Approximate values: calculated results with some random noise added.

Method: approximate HSE06 with spin–orbit coupling; property: change in n-type Schottky barrier height; structure: substitutional C on Ge site 6 (1 Ti, 1 Ge and 2 Si neighbors) in plane 1 of the amorphous Ti0.50(Si,Ge)0.50/Si0.5Ge0.5 contact (wide sample 6); value: about -0.13 eV.
Density functional theory with approximate r2SCAN (VASP, unrelaxed, k points: 4) puts the change in n-type Schottky barrier height for P_Si at the a-Ti0.50(Si,Ge)0.50/Si0.5Ge0.5 contact (sample 6, plane 1, site 3, nearest neighbours: 4 Ti, 2 Si) at about 0.08 eV.
As for tin incorporated in the film on the silicon site surrounded by 8 titanium and 1 silicon atoms (site 10) in sample 2 of silicon contacted with amorphous Ti0.62Si0.38, the change in n-type Schottky barrier height with approximate r2SCAN (VASP, relaxed, spin orbit: False) comes out at 0.01 eV.
For reference, the approximate HSE06 with spin–orbit coupling change in n-type Schottky barrier height for the B-for-Si substitution in layer 1 of a-Ti0.50Si0.50/Si interface sample 16 (site 2, NN: 2 Ti + 3 Si) is -0.21 eV.
Going by approximate HSE06 with spin–orbit coupling, the change in n-type Schottky barrier height for the arsenic dopant replacing silicon at site 2 of atomic plane 4 (coordinated by 4 Si) at the interface between silicon and amorphous Co0.50Si0.50, sample 2 should be about -1.1 eV.
